Ba2Li2MgH8 (C2/c, No. 15) | ML-r²SCAN+rVV10 | bulk modulus 33.0 GPa